ZnLi5GeBr3 (P4/mmm) was studied in ML-r2SCAN, where its predicted bandgap equals 0.00 eV.